Calculated results with some random noise added

Crystal; Symmetry; Case; Theory; Remark; Result
corundum (Al2O3); -; first-neighbour pair formed by substitutional C on the O site and H at an interstitial site; approximate HSE06; -; position of the 0/-1 level above the VBM 3.97 eV
β-Ga2O3; -; Zr on the Ga sublattice immediately neighbouring Ca occupying one Ga site; approximate HSE06; -; thermodynamic charge transition level (+1/0) from the valence band 1.11 eV
wurtzite AlN; -; Al vacancy as a nearest neighbour of the N vacancy; approximate HSE06; -; +2/+1 ionization level above the VBM 0.96 eV
HfZrO4; Pc; C_O substitution paired with a H atom at an interstitial site, an ordered alloy; approximate HSE06; "the host may rearrange around C_O–H_i(+7); C_O–H_i(+7) may not be converged"; energy of the +7/+5 transition above the valence band top 2.11 eV
monoclinic HfO2; P21/c; Ti in place of one Hf atom next to Y on the Hf site; approximate HSE06; -; transition level above valence band (-1/-2) 4.17 eV
quartz-type GeO2; -; fluorine substituting for oxygen; approximate HSE06; -; transition level above valence band (+1/-1) 4.44 eV
A-La2O3; -; nearest-neighbour pair of a vacancy on the O sublattice and Si substituting for La; approximate HSE06; -; transition level above valence band (-1/-2) 4.81 eV
α-quartz SiO2; -; F on O's site next to F on O's site; approximate HSE06; -; 0/-2 ionization level above the VBM 6.87 eV
diamond cubic Si; -; interstitial Mn; approximate HSE06; -; energy of the +1/0 transition above the valence band top 0.34 eV
beta-Si3N4; -; O_N-O_N complex; approximate HSE06; the host may rearrange around O_N–O_N(-2); transition level above valence band (0/-2) 4.11 eV
bixbyite In2O3; -; single Zr atom replacing In paired with an extra F atom between lattice sites at nearest-neighbour distance; approximate HSE06; -; energy of the +1/0 transition above the valence band top 0.86 eV